# Properties predicted by machine learning for possibly hypothetical materials

formula	symmetry	system	method	remark	result
Cu6Au5Sn intermetallic	Immm, #71	-	ML-r²SCAN	-	E_f -0.03 eV atom⁻¹
HgCdS2	Pna21	interstitial H	ML-HSE	further charges may be stable	(+1/0) CTL above the VBM 1.33 eV